{"formula": "Li4P3N3", "sg": "P2/m", "xc": "ML-r2SCAN", "high-frequency dielectric constant": 5.31}
{"formula": "Ag5AuCa5", "sg": "P-6m2", "xc": "ML-r2SCAN", "estimated band gap E_g [eV]": 0.00}